Q: What does ML-r2SCAN meta-GGA give for orthorhombic Y₄AlV₃Hg₄ [Pnma]?
A: The rigidity modulus is 38.7 GPa.

Q: What does ML-r2SCAN meta-GGA give for hexagonal IrTc₃N₂ [P6₃/mmc]?
A: The rigidity modulus is 201 GPa.

Q: What does ML-r2SCAN meta-GGA give for cubic Nb₂CoGe [Pm3̄n]?
A: The rigidity modulus is 84 GPa.

Q: What does ML-r2SCAN+D4 give for tetragonal Ta₄WSe₂ [I4/mmm]?
A: The rigidity modulus is 51 GPa.

Task: estimate the ML-r2SCAN+U+rVV10 result for In2W2O7 [P21/c].
Answer: rigidity modulus 35.9 GPa

Q: What does ML-r2SCAN+rVV10 give for CsZrAgGe3S12 [P21212]?
A: The rigidity modulus is 9.9 GPa.

Task: estimate the ML-r2SCAN meta-GGA result for monoclinic V₁₅CuC₈ [Pm].
Answer: rigidity modulus 123 GPa

Task: estimate the ML-r2SCAN meta-GGA result for monoclinic KSrBP₂O₈ [Cc].
Answer: rigidity modulus 33.2 GPa

Task: estimate the ML-r2SCAN meta-GGA result for Nb4ClN3 [P4332].
Answer: rigidity modulus 95 GPa

Task: estimate the ML-r2SCAN meta-GGA result for tetragonal La₂RhCu₄Ga₃ [P4̄m2].
Answer: rigidity modulus 23.1 GPa

Q: What does ML-r2SCAN meta-GGA give for monoclinic Ag₂Sn₄RuIr [P2₁/c]?
A: The rigidity modulus is 41.8 GPa.

Q: What does ML-r2SCAN meta-GGA give for MgTi3AlPb3Au8 [Amm2]?
A: The rigidity modulus is 27.4 GPa.

Q: What does ML-r2SCAN+U give for triclinic TcSnH₂N₂O₂ [P1]?
A: The rigidity modulus is 32.0 GPa.

Task: estimate the ML-r2SCAN meta-GGA result for Hf4Pd3Ge [Pmm2].
Answer: rigidity modulus 41.4 GPa

Task: estimate the ML-r2SCAN meta-GGA result for tetragonal Ag₄MgRh₃ [P4/mmm].
Answer: rigidity modulus 46.9 GPa

Q: What does ML-r2SCAN meta-GGA give for tetragonal TiNbCr [P4/nmm]?
A: The rigidity modulus is 40.4 GPa.